Machine-learning estimates, not calculations

Formula, Space group, Case, Method, Result
4H-SiC, -, B-for-C substitution adjacent to an In-for-C substitution, surrogate HSE06, "Eb ((B_C-In_C)•• from B_C× + In_C••, energy released on pairing) 1.42 eV"
c-Si, -, Ge substitutional adjacent to a lattice vacancy, ML-HSE06, "Eb ((Ge_Si-V_Si)′ from Ge_Si× + V_Si′, energy released on pairing) 0.44 eV"
α-Al2O3, R-3c, vacancy of Al next to a vacancy of Al, surrogate HSE06, "Eb ((V_Al-V_Al)′′′′′ from V_Al′′′ + V_Al′′, energy released on pairing) -1.08 eV"
monoclinic HfO₂, -, W-for-Hf substitution adjacent to an interstitial Be atom, surrogate HSE06, "Eb ((W_Hf-Beᵢ)× from W_Hf× + Beᵢ×, energy released on pairing) 0.47 eV"
m-ZrO₂, -, Hf-for-Zr substitution adjacent to a Mn-for-Zr substitution, ML-predicted HSE06, "Eb (Fermi level in the middle of the gap, energy released on pairing) 0.01 eV"
β-Si₃N₄, #176, Hf-for-Si substitution adjacent to a Zr-for-Si substitution, estimated HSE06, "Eb ((Hf_Si-Zr_Si)′ from Hf_Si× + Zr_Si′, energy released on pairing) 0.43 eV"
cubic diamond (C), -, N substitutional adjacent to an interstitial Na atom, estimated HSE06, "Eb ((N_C-Naᵢ)• from N_C× + Naᵢ•, energy released on pairing) 0.83 eV"
alpha-quartz SiO₂, #154, F-for-O substitution adjacent to an interstitial K atom, ML-estimated HSE06, "Eb (neutral pair from neutral constituents, energy released on pairing) 4.34 eV"
ordered Hf₀.₅Zr₀.₅O₂, #7, "Be-for-Zr substitution adjacent to the Hf vacancy, an ordered alloy", estimated HSE06, "Eb ((Be_Zr-V_Hf)× from Be_Zr× + V_Hf×, energy released on pairing) 1.68 eV"
MgO, Fm-3m, Ge on Mg's site next to a vacancy of Mg, ML-predicted HSE06, "Eb ((Ge_Mg-V_Mg)•• from Ge_Mg•• + V_Mg×, energy released on pairing) 0.73 eV"
w-AlN, -, Mn-for-Al substitution adjacent to the N vacancy, surrogate HSE06, "Eb ((Mn_Al-V_N)• from Mn_Al× + V_N•, energy released on pairing) 0.96 eV"
wurtzite GaN, #186, Ba-for-Ga substitution adjacent to a Hf-for-Ga substitution, ML-predicted HSE06, "Eb (neutral pair from neutral constituents, energy released on pairing) 2.8 eV"
CuAu-I ordered In₀.₅Ga₀.₅As, #115, "P-for-Ga substitution adjacent to a S-for-As substitution, an ordered alloy", ML-HSE06, "Eb ((P_Ga-S_As)• from P_Ga× + S_As•, energy released on pairing) 0.69 eV"
monoclinic Ga₂O₃, -, F-for-O substitution adjacent to an interstitial Co atom, ML-predicted HSE06, "Eb ((F_O-Coᵢ)× from F_O• + Coᵢ• + 2 e⁻, energy released on pairing) -0.27 eV"